# Neural-network predictions for known or invented materials

## 1L-PdSe2 contacted by Ta2Se
ML-r2SCAN+rVV10 with HSE06 band edges results
remark: this method failed a lab check
electron Schottky barrier: 0.6 eV

## melt-quenched amorphous HfZrLaOx (Hf:Zr:La = 61:31:8)
ML-r2SCAN with HSE06's shift results
remark: a learned potential made the glass; this method failed a lab check
predicted E_g (Tauc): 5.3 eV

## Co6V4Al2Ge5C2 (P63/mmc)
ML-r2SCAN, quasi-harmonic to first order results
r2SCAN-calculated average linear thermal expansivity at T = 300 K: 9 10⁻⁶/K

## amorphous Hf89Ni11 oxide
ML-r2SCAN with HSE06's shift results
remark: a learned potential made the glass; this method failed a lab check
predicted E_g (Tauc): 4.9 eV